{"compound": "CaGa2O4", "space_group": "Pna21", "system": "(010) surface", "method": "ML-r2SCAN", "E_vac − E_VBM [eV]": 6.2}
{"compound": "YI3 bilayer", "method": "ML-r²SCAN+rVV10", "remark": "this method failed a lab check", "work of separation [J/m2]": 0.17}
{"compound": "BiCdO2Br", "space_group": "Amm2", "system": "(001) face", "method": "ML-r2SCAN", "surface formation energy [J/m2]": 0.3}
{"compound": "BaPr2CoO5", "space_group": "P4/mbm", "system": "(101) face", "method": "ML-r2SCAN", "r²SCAN adsorption energy of S [eV]": -1.1}
{"compound": "FeCoMo2C4", "space_group": "C2/m", "system": "neutral missing carbon atom (v_C), carbon chemical potential at its upper limit", "method": "ML-r2SCAN", "defect formation energy [eV]": -0.1}
{"compound": "LiGeAs", "space_group": "C2", "system": "arsenic-site carbon (C_As), growth conditions giving the lowest defect formation energy", "method": "ML-r²SCAN with HSE06 band edges", "remark": "further charges may be stable", "ΔHf (EF = E_VBM + Eg/2) [eV]": 2.6}
{"compound": "film of amorphous La0.9Zn0.1O1.45 on MoS2 monolayer", "method": "ML-r²SCAN with hybrid band edges", "remark": "a learned potential made the glass; this method failed a lab check", "conduction band discontinuity (insulator relative to the semiconductor) [eV]": 3.7}
{"compound": "Li8Sb14Te24S", "space_group": "Pmmm", "method": "ML-r²SCAN+D4", "predicted VBM–CBM gap [eV]": 0.4}
{"compound": "Cu2GeTe3(101) (Imm2)/ZrSe3(001) (P2_1/m) interface, lattice match 2", "method": "ML-r²SCAN+rVV10", "remark": "this method failed a lab check", "work of separation [J/m2]": 0.3}
{"compound": "Pb3Bi on amorphous HfO2", "method": "ML-r2SCAN", "remark": "a learned potential made the glass; this method failed a lab check", "gate electrode EWF [eV]": 4.2}
{"compound": "LiCaSb", "space_group": "P4_32_12", "system": "(111) face, from the bulk band edges", "method": "ML-r²SCAN+rVV10", "E_vac − E_VBM [eV]": 3.7}
{"compound": "NaF(100) (Fm-3m) on a Ba2PCl(10-14) (R-3m) substrate", "method": "ML-r²SCAN+rVV10 with HSE06 band edges", "valence band lineup (film measured from the substrate) [eV]": -5.6}
{"compound": "CoV3Si8", "space_group": "Pm-3m", "system": "neutral V vacancy, V-rich", "method": "ML-r2SCAN", "defect formation energy [eV]": 2.6}
{"compound": "Hf2GaC", "space_group": "P63/mmc", "system": "(10-10) surface", "method": "ML-r2SCAN", "work function [eV]": 3.7}
{"compound": "non-crystalline In26.9Sn7.5Mg5.1O60.5", "method": "ML-r²SCAN+rVV10", "remark": "a learned potential made the glass", "ρ [g cm⁻³]": 6.5}
{"compound": "LiUVO6", "space_group": "P-1", "method": "ML-HSE06", "predicted VBM–CBM gap [eV]": 4.1}